A fitted model's guesses for real and hypothetical materials (not calculations)

Formula, Space group, System, Theory, Remark, Result
ordered Mg0.75Zn0.25O, #47, Li_Mg defect, "ML-r2SCAN, against HSE06's band edges", -, "defect's deepest level, from the nearer band edge 0.8 eV"
amorphous Fe81P14Ga5, -, -, ML-r2SCAN, a learned potential made the glass, mean coordination 12